Surrogate-model predictions

A Si atom occupying an O site beside Fe substituting for Ti in anatase TiO2 (I41/amd) was studied in ML-HSE06 (remark: shallow levels aren't counted), where its -1/-2 transition level relative to the CBM (downward) equals 0.38 eV. Within estimated HSE06, Ta on Hf's site next to W on Hf's site in HfO2 (Pca21) (remark: shallow levels aren't counted) is found to have an energy of the +1/0 transition below the conduction band bottom of 1.49 eV. Within estimated HSE06, Te on the C site paired with a Ni_i interstitial in 3C-SiC is found to have a pair binding energy at total charge +1 of 0.14 eV. Within ML-HSE06, a single Fe atom replacing Si and the S_O substitutional defect side by side in alpha-quartz SiO2 (P3221) is found to have a neutral complex dissociation energy of 1.8 eV. Interstitially diffusing Pt [+2] in wurtzite BeO was studied in estimated r2SCAN, where its rate-limiting migration barrier equals 1.74 eV. Within ML-estimated HSE06, the 1NN complex of the Sc-on-Zr substitution with Cd substituting for Zr in monoclinic ZrO2 (remark: shallow levels aren't counted) is found to have a transition level above valence band (0/-1) of 0.91 eV. Within ML-estimated HSE06, a complex of substitutional Sc on the Zn site and one H atom in an interstitial position at nearest-neighbour separation in wurtzite ZnO is found to have a binding energy evaluated at the valence band's top of -0.45 eV. Interstitial Ni next to interstitial Ni in diamond cubic Si (Fd-3m) was studied in surrogate HSE06, where its binding energy of the 0 complex equals 0.12 eV. Within ML-HSE06, the nearest-neighbour pair of W at a site normally held by In and Mn on the In sublattice in cubic In2O3 (remark: shallow levels aren't counted) is found to have a transition level below conduction band (+4/+3) of 2.14 eV. Within ML-HSE06, the Sc_Mo-V_Mo pair in molybdenite (MoS2) (P63/mmc) (remark: shallow levels aren't counted) is found to have a ε(-2/-3) above the valence band maximum of 0.95 eV. Within estimated HSE06, Re on Al's site next to Y on Al's site in α-Al2O3 (R-3c) (remark: shallow levels aren't counted) is found to have a transition level above valence band (-2/-3) of 8.05 eV. Within ML-predicted HSE06, the Be_Zr-Mg_Zr pair in HfZrO4 (Pc) (an ordered alloy) is found to have a binding energy (positive if they attract) (Be_Zr(0) + Mg_Zr(0) → Be_Zr–Mg_Zr(0)) of 1.88 eV. O(Te) diffusing via V(Te), q = -2 in CdTe (zinc-blende) was studied in estimated r2SCAN, where its migration barrier equals 1.77 eV. Within ML-HSE06, Te interstitial in charge state -2 in LiTaO3 (rhombohedral) is found to have an activation energy for migration of 1.28 eV. Within estimated HSE06, a Ga_N substitution paired with Li substituting for Ga in wurtzite GaN (remark: shallow levels aren't counted) is found to have a (-1/-2) level measured from the valence band maximum of 3.13 eV. The nearest-neighbour pair of an extra Li atom between lattice sites and a single In atom replacing Ga in beta-Ga2O3 (C2/m) was studied in estimated HSE06, where its binding energy (positive if they attract) (Fermi level at the host's own trapped hole's level) equals 0.03 eV.